Note: every value here is a machine-learned estimate of the named method's result; none was calculated or measured. Some random noise has been added.

The separation energy per unit area (after relaxation, impurity kept on the side that minimizes the energy) obtained with ML-predicted r2SCAN+rVV10 for palladium(111) on dimolybdenum carbide (111) with hydrogen at a coverage of 0.87 ML trapped beneath the film (remark: this method has passed no lab check, and failed one on pairs that react) is about 2.83 J/m2.
The ML-predicted r2SCAN+rVV10 data give the relaxed work of separation (cost per unit area of detaching the film, with the impurity on the more favourable face) for the tungsten(110)/hafnium carbide (001) interface with 14.0 atoms of sulfur per square nanometre (remark: this method has passed no lab check, and failed one on pairs that react) as 1.3 J/m2.
The ML-predicted DFT (r2SCAN) functional places the work of separation (relaxed, with the impurity staying on whichever surface gives the lower energy) for the interface between lead(111) and Ti-terminated Ti$_2$AlC(0001) containing hydrogen at a dose of 8.3e14 cm^-2 (remark: not checked against measurements) at 1.1 J/m2.
[ML-predicted r2SCAN+rVV10] The relaxed adhesion energy (work per area to split the interface, minimized over which surface keeps the impurity) for zinc(0001) deposited over 1.3e15 carbon atoms per square centimetre on hafnium monosilicide (111) (remark: this method has passed no lab check, and failed one on pairs that react) is about 1.1 J/m2.
For reference, the ML-predicted DFT (r2SCAN) relaxed work of separation (cost per unit area of detaching the film, with the impurity on the more favourable face) for niobium(110)/BaO-terminated barium titanate (001) with fluorine at 0.58 monolayer coverage between film and substrate (remark: not checked against measurements) is about 0.57 J/m2.
The ML-predicted DFT (r2SCAN) impurity-modified work of separation for tantalum pentoxide (100) covered first with 11.2 atoms/nm² of oxygen and then with cobalt(0001) (remark: not checked against measurements) is about 0.2 J/m2.
